K-terminated KMgF<sub>3</sub>(001) (cubic perovskite type)/Ti(0001) interface
functional: ML-r²SCAN+rVV10
remark: this method failed a lab check
interface separation energy: 0.56 J m⁻²

crystalline Ru<sub>3</sub>Al on a-Al<sub>2</sub>O<sub>3</sub>, with 7 O/nm² at the interface
functional: ML-DFT-r2SCAN
remark: a learned potential made the glass; this method failed a lab check
effective work function (EWF): 5.30 eV

NbLaBN in P4/nmm
functional: ML-DFT-r2SCAN
electrical resistivity at 300 K: 41.1 micro-ohm cm

film of TiN on Si(100)
functional: ML-DFT-r2SCAN
interface energy: 2.00 J m⁻²

Mo<sub>2</sub>Rb<sub>3</sub>O<sub>6</sub>F<sub>3</sub> in P6<sub>3</sub>/mmc
functional: ML-DFT-r2SCAN
effective mass of holes: 7.3 m_e

NASICON-type NaHf<sub>2</sub>As<sub>3</sub>O<sub>12</sub>, oxygen-site fluorine (F<sub>O</sub>), at the chemical potential limit most favorable to the defect
functional: ML-r²SCAN with HSE06 band edges
remark: further charges may be stable
defect formation energy at mid-gap: 1.17 eV

melt-quenched amorphous GeSiSe (atomic ratio Ge:Si:Se = 12:54:34)
functional: ML-r²SCAN+rVV10
remark: a learned potential made the glass
ρ: 3.49 g cm⁻³

Rb2PdP2 in Cmcm
functional: ML-r²SCAN+rVV10
G-modulus: 13.6 GPa